Bi₃Sr₈SbS₂ (Pm); ML-HSE06; predicted electronic band gap: 1.20 eV
ZnKCl₃ (Pm3̄m); ML-HSE06; predicted electronic band gap: 3.39 eV
C₂O₅B (Cmc2₁); ML-HSE06; predicted electronic band gap: 5.34 eV
AgRb₃O (Pm3̄m); ML-HSE06; predicted electronic band gap: 0.81 eV
Ti4AsNi4Te (P-1); ML-HSEsol; predicted electronic band gap: 0.00 eV
NaPdPaS3 (Cmcm); ML-HSE06; predicted electronic band gap: 1.62 eV
CuCs₃Br₄ (Pmn2₁); ML-HSE06; predicted electronic band gap: 3.76 eV
HgZnSe₂ (I4̄2d); ML-HSE06; predicted electronic band gap: 0.99 eV
CrAcO₄Br (C2/m); ML-DD-r²SCANH with spin-orbit coupling; predicted electronic band gap: 3.19 eV
NdPS₃ (P2); ML-HSE06 (remark: 4f levels left out); predicted electronic band gap: 2.29 eV
MnMo₂Si₂B₆P₁₂ (C2); ML-HSE06; predicted electronic band gap: 0.78 eV
Cs₂SeI₂Br₂ (P2₁/m); ML-HSE06; predicted electronic band gap: 2.66 eV
calcium silicon nitride (Cmce); ML-evGW0; predicted electronic band gap: 5.35 eV
InCsO₂ (Pna2₁); ML-HSE06; predicted electronic band gap: 3.42 eV
AlGaSi₂Se₂ (R3̄m); ML-HSE06; predicted electronic band gap: 1.64 eV
MnAsF₅ (P4/n); ML-HSE06; predicted electronic band gap: 5.46 eV